Surrogate-model predictions

ML-predicted r2SCAN+rVV10 gives Pd7Se4 (010) on AgGaSe2 (101) (remark: this method failed a lab check: work of separation) a work of interfacial separation of 1.2 J/m².
ML-predicted r2SCAN+rVV10 gives BAs (110) on CdTe (110) a work of interfacial separation of 0.6 J/m².
ML-predicted r2SCAN+rVV10 predicts that TaBO4 (110) on SrO2 (001) has a work of interfacial separation of 0.4 J/m².
ML-predicted r2SCAN+rVV10 gives Im-3m W(100) on Pm-3m SrTl(111) a work of interfacial separation of 2.4 J/m².
ML-predicted r2SCAN+rVV10 predicts that NiSi2 (111) on tetragonal BaTiO3 (100) (remark: this method failed a lab check: work of separation) has a work of interfacial separation of 1.3 J/m².
ML-predicted r2SCAN+rVV10 predicts that YSF (10-10) on KYS2 (10-14) has a work of interfacial separation of 0.5 J/m².
ML-predicted r2SCAN+rVV10 predicts that Bi2GeO5 (100) on BaCO3 (101) has a work of interfacial separation of 0.8 J/m².
ML-predicted r2SCAN+rVV10 predicts that Fm-3m Fe3Si(111) on Fm-3m Au(111) has a work of interfacial separation of 3.2 J/m².
ML-predicted r2SCAN+rVV10 predicts that P63/mcm Zr5Ge3(10-10) on Cmcm Hf3AlN(001) has a work of interfacial separation of 3.1 J/m².
ML-predicted r2SCAN+rVV10 gives F-43m ZnTe(111)B on F-43m GaSb(111)A a work of interfacial separation of 1.2 J/m².
ML-predicted r2SCAN+rVV10 predicts that MnPt (001) on SrTiN2 (001) (remark: this method failed a lab check: work of separation) has a work of interfacial separation of 1.6 J/m².
ML-predicted r2SCAN+rVV10 gives La (001) bonded to CeO2 (110) (remark: this method failed a lab check: a work of adhesion's change between two substrates) a work of separation (WoS) of 2.3 J/m².
ML-predicted r2SCAN+rVV10 predicts that Be (0001) bonded to TaC (001) (remark: this method has passed no lab check, and failed one on pairs that react) has a work of separation (WoS) of 2.1 J/m².
ML-predicted r2SCAN+rVV10 predicts that BeTe (110) on Bi2O2Se (112) has a work of interfacial separation of 0.6 J/m².
ML-predicted r2SCAN+rVV10 gives Fm-3m Au(100) on Fm-3m Co2FeAl(110) a work of interfacial separation of 3.4 J/m².
ML-predicted r2SCAN+rVV10 gives Pm-3m ScRh3(110) on Pnma Cr3C2(001) a work of interfacial separation of 5 J/m².
ML-predicted r2SCAN+rVV10 predicts that Fe3Al (111) on Pm (0001) has a work of interfacial separation of 3.1 J/m².
ML-predicted r2SCAN+rVV10 predicts that Fd-3m Pd13Te3(111) on P63/mmc Hf3Al3C5(0001) has a work of interfacial separation of 3.9 J/m².
ML-predicted r2SCAN+rVV10 predicts that La2Zr2O7 (110) on InBr (110) has a work of interfacial separation of 0.4 J/m².
ML-predicted r2SCAN+rVV10 gives Ta2N (0001) on Re (10-10) a work of interfacial separation of 6.5 J/m².
ML-predicted r2SCAN+rVV10 gives Nb3Pt (100) on Ni2Si (100) a work of interfacial separation of 4.7 J/m².
ML-predicted r2SCAN+rVV10 gives tetragonal MoO2 (001) on Co2B (110) a work of interfacial separation of 2.7 J/m².
ML-predicted r2SCAN+rVV10 gives TiSi2 (010) (Fddd) on Si2N2O (010) (remark: this method failed a lab check: work of separation) a work of interfacial separation of 2.3 J/m².
ML-predicted r2SCAN+rVV10 predicts that V3Sb (110) on Ta2Se3 (10-1) has a work of interfacial separation of 2.7 J/m².